Predictions of a model fitted to DFT for real and hypothetical materials:

## CsC4O2N2H3S (C2/m, #12)
ML-r2SCAN shifted to the HSE06 gap results
η_max of an ideal 0.5 μm thick solar cell (direct transitions only): 0.1 %